ScTaCoRe2RuW2 [Fm-3m] by ML-DFT (r2SCAN) => bulk modulus B 262 GPa
BaCa₂AlP₃ [P4/n], temperature: 300 by ML-DFT (r2SCAN) => κ_L (avg., isotopically pure, 300 K, r2SCAN-BTE) 2.1 W/m-K